Surrogate-model predictions

ML-estimated r²SCAN+rVV10 gives PdTe2(0001) on top of hexagonal C(0001) a work of separation W_sep of 0.35 J/m2.
ML-estimated r²SCAN+rVV10 predicts that LiPb(01-12) on top of WC(11-20) has a work of separation W_sep of 2.37 J/m2.
ML-estimated r²SCAN+rVV10 gives Ag(100) on top of Gd2BiO2(101) a work of separation W_sep of 1.09 J/m2.
ML-estimated r²SCAN+rVV10 predicts that V2GaC(0001) on top of In(101) has a work of separation W_sep of 2.99 J/m2.
ML-estimated r²SCAN+rVV10 predicts that I41/amd NbBO4(100) on F-43m GaN(111)A has a work of separation W_sep of 2.25 J/m2.
ML-estimated r²SCAN+rVV10 predicts that LuMg(110) on top of MnS(100) (remark: this method failed a lab check: work of separation) has a work of separation W_sep of 1.56 J/m2.
ML-estimated r²SCAN+rVV10 gives P63/mmc Mg(10-11) on P-3m1 ThCu2P2(10-11) (remark: this method failed a lab check: work of separation) a work of separation W_sep of 0.99 J/m2.
ML-estimated r²SCAN+rVV10 predicts that P6222 CrSi2(10-10) on I4/mmm Ba3In2O6(001) has a work of separation W_sep of 2.08 J/m2.
ML-estimated r²SCAN+rVV10 predicts that Pm-3m BaMoO3(100) on Immm Rb2PtS2(001) (remark: this method failed a lab check: work of separation) has a work of separation W_sep of 0.47 J/m2.
ML-estimated r²SCAN+rVV10 gives tetragonal YSi2(001) on top of SrHg(100) a work of separation W_sep of 1.96 J/m2.
ML-estimated r²SCAN+rVV10 gives Pnma YCuS2(001) on I4/mmm Bi2O2Se(101) a work of separation W_sep of 0.53 J/m2.
ML-estimated r²SCAN+rVV10 predicts that P42/mnm TaO2(110) on Pm-3m NdHg(111) has a work of separation W_sep of 2.05 J/m2.
ML-estimated r²SCAN+rVV10 gives YGa2(0001) on top of Ag(100) a work of separation W_sep of 2.2 J/m2.
ML-estimated r²SCAN+rVV10 predicts that Be(0001) on CdF2(110) (fluorite structure) (remark: this method failed a lab check: a work of adhesion's change between two substrates) has a work of separation W_sep of 1.3 J/m2.
ML-estimated r²SCAN+rVV10 predicts that Bi(0001) on LaGaO3(100) (orthorhombic perovskite structure) (remark: this method failed a lab check: a work of adhesion's change between two substrates) has a work of separation W_sep of 0.45 J/m2.
ML-estimated r²SCAN+rVV10 predicts that TaN(10-10) (P-6m2) on top of PtAl(110) has a work of separation W_sep of 2.01 J/m2.
ML-estimated r²SCAN+rVV10 gives ScB2(11-20) on top of Ba2ZnAs2(010) (remark: this method failed a lab check: work of separation) a work of separation W_sep of 1.22 J/m2.
ML-estimated r²SCAN+rVV10 predicts that the CuAu(101)/Nb-ended NbB2(0001) interface (remark: this method has passed no lab check, and failed one on pairs that react) has a work of separation W_sep of 4.02 J/m2.
ML-estimated r²SCAN+rVV10 predicts that LuIr2(111) on top of SrPd5(11-21) has a work of separation W_sep of 3.57 J/m2.
ML-estimated r²SCAN+rVV10 gives MgSiN2(010) on top of GaF3(01-12) a work of separation W_sep of 2.02 J/m2.
ML-estimated r²SCAN+rVV10 gives Ag2ZnSiS4(010) on top of Bi2O2Te(101) a work of separation W_sep of 0.56 J/m2.
ML-estimated r²SCAN+rVV10 predicts that NbIr(100) on top of ZrSi2(021) has a work of separation W_sep of 4.43 J/m2.
ML-estimated r²SCAN+rVV10 predicts that LiRhO2(0001) on top of RuAs2(001) has a work of separation W_sep of 1.18 J/m2.
ML-estimated r²SCAN+rVV10 predicts that Pnma PtGe(011) on R-3m MoB2(10-11) has a work of separation W_sep of 2.98 J/m2.